{"formula": "rhombohedral K2Sr3O4", "sg": "R-3m", "case": "Li atom occupying a Sr lattice site (Li_Sr)", "xc": "ML-DD-RSH-CAM", "remark": "further charges may be stable", "transition level above valence band (0/-1) [eV]": 2.36}
{"formula": "hexagonal Gd2Si6Pt3", "sg": "P-62m", "xc": "ML-r2SCAN meta-GGA", "formation energy [eV per atom]": -0.86}
{"formula": "Pd5Te6", "sg": "R-3m", "case": "(0001) surface", "xc": "ML-r²SCAN+D4", "work function [eV]": 4.88}
{"formula": "monolayer antimonene on NbC(100)", "xc": "ML-r²SCAN+rVV10 with HSE06 band edges", "remark": "this method failed a lab check", "electron barrier [eV]": 0.43}